At the ML model of the study of a defect (r²SCAN, against HSE06's band edges) level, an Ir atom occupying a Ga lattice site in monoclinic ordered AgGaSe0.5Te1.5 (C2, #5) (remark: further charges may be stable) shows a formation energy of the defect with the Fermi level at mid-gap, under growth conditions that favour it of 2.3 eV.

According to ML-r²SCAN+rVV10, a neutral In vacancy in hexagonal PtIn2Te5 (P63mc, #186) (In-rich) has a formation energy of 1.7 eV.